Estimated by a model fitted to DFT

{"compound": "I-42d CuAlS2(101) on P63/m Ba4Ta2O9(0001)", "method": "ML-r²SCAN+rVV10", "separation work [J/m^2]": 0.6}
{"compound": "tetragonal BaZrN2(001) on an orthorhombic SiSe2(110) substrate", "method": "ML-r²SCAN+rVV10", "separation work [J/m^2]": 0.3}
{"compound": "Pnma ZrGe(110) on Ibam SiS2(010)", "method": "ML-r²SCAN+rVV10", "remark": "this method failed a lab check: work of separation", "separation work [J/m^2]": 0.5}
{"compound": "body-centered cubic Li(110) on a cubic perovskite KTaO3(110) substrate", "method": "ML-r²SCAN+rVV10", "remark": "this method failed a lab check: work of separation", "separation work [J/m^2]": 1.6}
{"compound": "monoclinic Ba2Bi2O5(100) on an orthorhombic InS(100) substrate", "method": "ML-r²SCAN+rVV10", "separation work [J/m^2]": 0.4}
{"compound": "P63/mmc Re(10-10) on P213 CoSi(111)", "method": "ML-r²SCAN+rVV10", "separation work [J/m^2]": 4.6}
{"compound": "cubic NiAl(110) on an α-V3S(110) substrate", "method": "ML-r²SCAN+rVV10", "separation work [J/m^2]": 2.8}
{"compound": "Mn5Si3-type Ti5Si3(10-10) on a cubic Nb3Ge(100) substrate", "method": "ML-r²SCAN+rVV10", "separation work [J/m^2]": 4}
{"compound": "Pm-3m PrB6(111) on P-6m2 NbN(10-10)", "method": "ML-r²SCAN+rVV10", "separation work [J/m^2]": 1.6}
{"compound": "cubic BaTe(100) on a cubic ZnSe(100) substrate", "method": "ML-r²SCAN+rVV10", "separation work [J/m^2]": 0.6}
{"compound": "monoclinic Ta6S(10-1) on a t-HfO2(001) substrate", "method": "ML-r²SCAN+rVV10", "remark": "this method failed a lab check: work of separation", "separation work [J/m^2]": 2.1}
{"compound": "Be(0001)/PbWO4(001)", "method": "ML-r²SCAN+rVV10", "remark": "this method failed a lab check: a work of adhesion's change between two substrates", "ideal work of separation (W_sep) [J/m^2]": 0.6}
{"compound": "cubic CaSe(100) on a monoclinic Bi2O3(010) substrate", "method": "ML-r²SCAN+rVV10", "separation work [J/m^2]": 0.4}
{"compound": "orthorhombic KCuO2(010) on an antifluorite Na2O(111) substrate", "method": "ML-r²SCAN+rVV10", "separation work [J/m^2]": 0.5}
{"compound": "tetragonal TiSb2(110) on a tetragonal FePt(100) substrate", "method": "ML-r²SCAN+rVV10", "separation work [J/m^2]": 3.4}
{"compound": "Ccce AuSn4(001) on P63/mmc K3As(0001)", "method": "ML-r²SCAN+rVV10", "remark": "this method failed a lab check: work of separation", "separation work [J/m^2]": 0.9}